# A fitted model's guesses (not first-principles results)

[ML-r2SCAN+rVV10] Cu2InAlSe4 (R3): bulk modulus B0 = 69 GPa